LaC6N9 (Cmcm)
functional: ML-r2SCAN
effective mass of holes in the c direction: 6.7 m_0

orthorhombic Ca$_3$MgSn$_2$ (No. 72)
functional: ML-r2SCAN
effective mass of holes in the c direction: 0.43 m_0

monoclinic Ca$_3$Sr$_5$HfSn$_7$O$_{24}$ (No. 8)
functional: ML-r²SCAN+U
effective mass of holes in the c direction: 2.71 m_0

monoclinic HgCd$_2$BeTe$_4$ (No. 4)
functional: ML-r2SCAN
effective mass of holes in the c direction: 0.73 m_0